Estimated by a model fitted to DFT

Task: estimate the ML-HSE result for an I–B defect pair (I$_\text{C}$–B$_\text{C}$) in 4H-SiC.
Answer: association energy (isolated defects minus complex) for B$_\text{C}$′ + I$_\text{C}^{••}$ -> (B$_\text{C}$–I$_\text{C}$)$^{•}$ 1.12 eV

Q: What does estimated HSE give for a P–P defect pair (P$_\text{O}$–P$_\text{Hf}$) in ferroelectric orthorhombic HfO$_2$?
A: The association energy (isolated defects minus complex) for P$_\text{Hf}^{•}$ + P$_\text{O}^{•••••}$ -> (P$_\text{Hf}$–P$_\text{O}$)$^{••••••}$ is 1.47 eV.

Q: What does surrogate HSE give for a Sc–In defect pair (Sc$_\text{Al}$–In$_\text{Al}$) in corundum (Al$_2$O$_3$)?
A: The association energy (isolated defects minus complex) for Fermi energy at the valence band edge is -0.05 eV.